Machine-learning estimates, not calculations

A complex of substitutional Ga on the C sublattice and Pt in place of one Si atom in 4H-SiC was studied in ML-HSE06, where its binding energy (attraction positive) for Ga_C(-1) + Pt_Si(-2) → Ga_C–Pt_Si(-3) equals -0.27 eV. Within estimated HSE06, interstitial P diffusion in HfO2 (P21/c) (monoclinic, charge +1) is found to have a diffusion barrier of 2.31 eV.